Estimates, from a fitted model

For each compound: ML-estimated refractive index; ML-estimated volume per atom [Å³ per atom]; ML-estimated bandgap [eV]; ML-estimated coefficient of thermal conductivity [W/(m K)]; ML-estimated heat of formation [eV/atom]
In<sub>2</sub>Pb<sub>2</sub>S<sub>7</sub> | 3.04 23.8 1.53 0.9 -0.48
LiAgSO<sub>4</sub> | 1.64 12.25 4.83 1.2 -1.6
Nd<sub>2</sub>SrPbO<sub>5</sub> (P-4b2) | 2.21 16.40 3.36 1.5 -3.0
Ag<sub>2</sub>RuO<sub>3</sub> | 3.18 12.96 0.83 2.9 -0.66
LaSb5O14 | 1.97 12.77 3.75 3.8 -1.9
KAl(WO<sub>4</sub>)<sub>2</sub> | 1.73 15.94 4.80 2.7 -2.5
H<sub>2</sub>BrO<sub>3</sub>F | 1.65 12.32 4.47 1.1 -0.47
Rb2AgTiF6 | 1.57 16.73 3.16 1.0 -3.0
Cs<sub>2</sub>Li<sub>3</sub>Cd<sub>2</sub>B<sub>3</sub>Cl<sub>18</sub> | 1.61 25.9 5.55 0.54 -1.6
Ca<sub>0.31</sub>Sr<sub>0.38</sub>Ba<sub>0.279</sub>Zn<sub>0.031</sub>F<sub>2</sub> | 1.46 15.78 9.90 1.8 -4.2
Rb<sub>2</sub>GeCl<sub>6</sub> | 1.67 27.2 3.97 0.9 -1.7
Ca<sub>3</sub>Dy<sub>2</sub>H<sub>12</sub>O<sub>12</sub> | 1.66 9.57 5.94 2.4 -2.1
Sr<sub>3</sub>Al<sub>2</sub>Ge<sub>3</sub>O<sub>12</sub> | 1.78 11.98 5.32 4.1 -2.9
KCl(CN)<sub>2</sub> | 1.51 20.5 5.72 1.8 -0.21
BaGa<sub>2</sub>O<sub>4</sub> (barium gallate) | 1.78 15.55 4.99 3.7 -2.6
Tl<sub>2</sub>PbCl<sub>6</sub> | 2.00 28.4 2.72 0.52 -1.0
SrGd<sub>6</sub>SnB<sub>2</sub>O<sub>15</sub> | 1.94 13.32 5.10 1.6 -3.4
ZnPdCl<sub>6</sub> | 2.14 23.8 1.93 1.6 -0.9
As<sub>0.95</sub>P<sub>0.05</sub>I<sub>3</sub> | 2.92 40.4 2.37 0.59 -0.13
YbTaPtS<sub>6</sub> | 3.52 20.2 0.94 5.4 -1.1
K2C0.95Ge0.05O3 | 1.51 15.82 5.45 1.3 -2.0
CsAlS<sub>2</sub> | 1.91 29.9 4.70 1.5 -1.6
Cl<sub>2</sub>Cs<sub>3</sub>F<sub>19</sub>Sb<sub>2</sub> | 1.42 18.17 4.48 0.66 -2.0
NH<sub>4</sub>SrCl<sub>3</sub> (Pm-3m) | 1.66 15.40 6.66 1.1 -1.3
La<sub>3</sub>Fe<sub>5</sub>O<sub>12</sub> garnet | 2.22 12.86 2.01 4.7 -2.6
NaLu0.995Ho0.005F4 | 1.44 12.53 10.63 3.8 -4.0
Cs<sub>3</sub>CdCl<sub>5</sub> | 1.61 35.1 5.25 0.60 -2.0
Cs<sub>4</sub>HgBr<sub>6</sub> | 1.70 40.8 3.80 0.34 -1.7
Li2MgF4 (R-3) | 1.35 10.30 11.61 5.1 -3.5
Ca<sub>3.26</sub>Tm<sub>0.74</sub>Bi<sub>3</sub> | 3.77 31.3 0.29 1.1 -1.0
Cs2NiH8S2O12 | 1.52 12.61 4.78 1.2 -1.4
BiBrF<sub>6</sub> | 1.68 16.58 3.46 0.68 -1.5